trigonal cadmium dichloride [P-3m1], temperature: 300 by ML-r2SCAN+rVV10 => isotropic average of the lattice thermal conductivity tensor at 300 K without isotopic disorder (phonon Boltzmann equation, r2SCAN meta-GGA) 2.84 W/m-K
tetragonal CsLa5Y2Ag2Se12 [I4/mcm], at 300 K by ML-r2SCAN+rVV10 => isotope-pure lattice thermal conductivity (LTC) 0.83 W/m-K
triclinic Sr3La4Sc2Ti3S18 [P-1] by ML-DFT (r2SCAN) => isotropic average of the lattice thermal conductivity tensor at 300 K without isotopic disorder (phonon Boltzmann equation, r2SCAN meta-GGA) 1.20 W/m-K
triclinic W2SiO6 [P-1] by ML-DFT (r2SCAN) => isotropic average of the lattice thermal conductivity tensor at 300 K without isotopic disorder (phonon Boltzmann equation, r2SCAN meta-GGA) 25.4 W/m-K
triclinic MgMn7AlIn7P8O40 [P-1], at 300 K by ML-r2SCAN+U => isotope-pure lattice thermal conductivity (LTC) 3.5 W/m-K
orthorhombic Li7MgAuO6 [Cmcm] by ML-DFT (r2SCAN) => isotropic average of the lattice thermal conductivity tensor at 300 K without isotopic disorder (phonon Boltzmann equation, r2SCAN meta-GGA) 6.2 W/m-K
cubic Ba2Ta2O7 [Fd-3m], at 300 K by ML-r2SCAN+U => isotope-pure lattice thermal conductivity (LTC) 2.88 W/m-K
monoclinic FeAs4 [C2/c] by ML-DFT (r2SCAN) => isotropic average of the lattice thermal conductivity tensor at 300 K without isotopic disorder (phonon Boltzmann equation, r2SCAN meta-GGA) 20.9 W/m-K